# ML estimates for real and hypothetical materials (not calculations)

Q: What does ML-r2SCAN with HSE06 band edges give for the point defect P$_{O}$ in tetragonal ZnLa$_{2}$BaO$_{5}$ (space group I4/mcm, no. 140) (under the most favorable growth conditions for the defect) (remark: further charges may be stable)?
A: The energy of formation for net charge +2 with the electron chemical potential at the VBM is 0.5 eV.

Task: estimate the ML-DFT (r2SCAN) result for TiV4 (space group C2/m).
Answer: real part of the dielectric constant at a wavelength of 633 nm 2

Task: estimate the ML-DFT (r2SCAN) result for orthorhombic ordered In$_{1.5}$Al$_{4.5}$Ti (space group Immm, no. 71).
Answer: solar energy absorption of an opaque layer 35 %

Task: estimate the ML-r2SCAN+U result for monoclinic ordered Hf$_{0.5}$Ti$_{0.5}$O$_{2}$(010) surface (space group C2/m, no. 12).
Answer: direction-averaged surface stress (tensile positive) 2.3 N/m